ML estimates for possibly hypothetical materials (not calculations).

With ML-DFT (r2SCAN), we obtain for the (01-12) facet of Cu3 Mg2 Rh1 in R-3m a work function of 3.98 eV.
With ML-DFT (r2SCAN), we obtain for the (30-31) surface of Sc3MnAl3Ge2 in P-62m a work function of 3.92 eV.
With ML-DFT (r2SCAN), we obtain for the (1 0 0) facet of O8 Sr1 Ta4 in Pmm2 a work function of 3.02 eV.
With ML-DFT (r2SCAN), we obtain for the (2 0 1) facet of Ca1 Ga1 Pd2 in Pnma a work function of 3.54 eV.
With ML-DFT (r2SCAN), we obtain for the (1 1 0) facet of Cu2 Ni3 in I4/mmm a work function of 4.85 eV.
Calculations on the (110) surface of CdCo in Pm-3m with ML-DFT (PBEsol) yield a work function of 4.35 eV.
Calculations on the (1 1 2) facet of In1 La2 Ru2 in Immm with ML-DFT (r2SCAN) yield a work function of 3.18 eV.
Calculations on the (1 1 1) facet of Se3 Si4 Th1 Y6 in P-1 with ML-r2SCAN+rVV10 yield a work function of 3.58 eV.
Calculations on the (10-18) facet of In3 O3 Sc1 in P-3m1 with ML-DFT (r2SCAN) yield a work function of 3.78 eV.
With ML-DFT (r2SCAN), we obtain for the (2 1 1) facet of Al2 Au1 Rh1 in P4/mmm a work function of 4.65 eV.
Calculations on the (1 1 4) facet of Ge1 Rh3 in I4/mcm with ML-DFT (r2SCAN) yield a work function of 4.75 eV.
With ML-RPBE, we obtain for the (001) surface of Pd5Ni in P21/c a work function of 4.79 eV.
Calculations on the (1 0 3) facet of Ga4 Pt1 Si2 Tb2 in I4/mmm with ML-DFT (r2SCAN) yield a work function of 4.00 eV.
Calculations on the (010) surface of Sc2Al3Si4 in Pnma with ML-DFT (r2SCAN) yield a work function of 4.32 eV.
Calculations on the (0001) facet of Cu1 Re2 in P63/mmc with ML-DFT (r2SCAN) yield a work function of 4.65 eV.
With ML-DFT (r2SCAN), we obtain for the (31-3) surface of Sn5Mo2W5 in C2/m a work function of 4.47 eV.
With ML-DFT (r2SCAN), we obtain for the (1 1 0) facet of Ag2 Ge2 Nd1 in I4/mmm a work function of 3.88 eV.
With ML-DFT (r2SCAN), we obtain for the (0001) facet of In2 Ni2 Sn1 in P-3m1 a work function of 4.37 eV.
Calculations on the (2 1 0) facet of Nb1 Sc1 Si1 in Pnma with ML-DFT (r2SCAN) yield a work function of 4.06 eV.
Calculations on the (1 0 1) facet of Ca1 Pd1 Zn2 in Pnma with ML-DFT (r2SCAN) yield a work function of 2.84 eV.
Calculations on the (001) surface of TiV4C4 in C2/m with ML-DFT (PBEsol) yield a work function of 3.52 eV.
With ML-r2SCAN+rVV10, we obtain for the (1 1 2) facet of Pt6 Sn1 Zr1 in P4/mmm a work function of 5.12 eV.
With ML-DFT (r2SCAN), we obtain for the (1 0 2) facet of C1 Ir2 Th1 Y2 in P4/mmm a work function of 3.15 eV.
Calculations on the (8 0 1) facet of Pt4 Zn3 Zr1 in Pmmm with ML-r2SCAN+rVV10 yield a work function of 4.68 eV.